Estimated by a model fitted to DFT

{"compound": "palladium monosilicide (011)/ytterbium disilicide (11-20)", "method": "estimated r2SCAN+rVV10", "work of separation per unit area [J m-2]": 1.87}
{"compound": "Pm-3m PrHg(111) on Immm Nb3B4(001)", "method": "estimated r2SCAN+rVV10", "work of separation per unit area [J m-2]": 2.79}
{"compound": "AuZn(111)/hexagonal cadmium selenide (0001)B", "method": "estimated r2SCAN+rVV10", "remark": "this method failed a lab check: work of separation", "work of separation per unit area [J m-2]": 1.33}
{"compound": "silver sulfate (011)/indium antimonide (110)", "method": "estimated r2SCAN+rVV10", "work of separation per unit area [J m-2]": 0.67}
{"compound": "Pm-3m ThRh3(100) on Pa-3 PtP2(100)", "method": "estimated r2SCAN+rVV10", "remark": "this method failed a lab check: work of separation", "work of separation per unit area [J m-2]": 4.32}
{"compound": "Pm-3m ScAl3(110) on Fm-3m CaS(100)", "method": "estimated r2SCAN+rVV10", "remark": "this method failed a lab check: work of separation", "work of separation per unit area [J m-2]": 0.93}
{"compound": "nickel arsenide (10-11)/Zr5Te4(100)", "method": "estimated r2SCAN+rVV10", "work of separation per unit area [J m-2]": 1.14}
{"compound": "SrHg(110)/lutetium nitride (100)", "method": "estimated r2SCAN+rVV10", "remark": "this method failed a lab check: work of separation", "work of separation per unit area [J m-2]": 0.9}